Neural-network predictions for known or invented materials (not first-principles results):

tetragonal intermetallic Y5Ni2Bi [I4/mcm] was studied in ML-r2SCAN, where its solar absorptance αs (opaque) equals 45.9 %.
orthorhombic strontium yttrium nickel oxide (SrY2NiO5) [Immm] was studied in ML-r2SCAN+U, where its FM stabilisation energy against the most favourable competing order equals -69 meV per magnetic atom.
orthorhombic Ti7GeW9C10 [Immm] was studied in ML-r2SCAN, where its free-carrier plasma energy without interband screening equals 3.30 eV.
tetragonal thallium manganese fluoride (Tl3MnF5) [I4/mcm] was studied in ML-r2SCAN, where its predicted min. direct gap equals 2.99 eV.
BeGa2Te4 [P-42m] (at 300 K) was studied in ML-r2SCAN+rVV10, where its median τph (heat carriers) equals 46 ps.
YAg4Pt2 [I4/mmm] was studied in ML-r2SCAN, where its interband ε2 averaged over 800–2500 nm equals 37.6.
SnSb2O4 [P21/c] was studied in ML-r2SCAN, where its Fröhlich coupling constant α for electrons equals 2.27.
Within ML-r2SCAN, fcc Th is found to have an interband contribution to ε2 at 5 eV of 4.29.
Ag(111) deposited on paratellurite-structured TeO2(101) was studied in ML-r2SCAN+rVV10 (remark: this method failed a lab check), where its contact angle equals 124 degrees.
Within ML-r2SCAN+rVV10, trigonal calcium bismuth telluride (Ca2Bi2Te5) [P-3m1] (evaluated at temperature T = 300 K) is found to have a κph of 2.00 W/m·K.
Ho2Ni2In [Cmmm] was studied in ML-r2SCAN, where its free-carrier plasma energy without interband screening equals 4.44 eV.
Within ML-r2SCAN+rVV10, cubic yttrium bismuth selenide (Y4BiSe3) [Pm-3m] is found to have an energy of zero-point lattice vibrations of 23.0 meV/atom.
monoclinic Ga4PO8 [C2/m] was studied in ML-r2SCAN+U, where its D_calc equals 5.00 g/cc.
Ni5SnTe [Cmcm] was studied in ML-r2SCAN, where its magnetic polarization J equals 0.025 T.
tetragonal Cu4Zn2TiTaZr8 [P-42m] was studied in ML-r2SCAN, where its magnetic polarization J equals 0.025 T.
triclinic cesium potassium yttrium fluoride (Cs2KYF6) [P-1] was studied in ML-r2SCAN shifted to the HSE06 gap, where its photon energy hν at the 1 per micron onset of direct absorption equals 8.82 eV.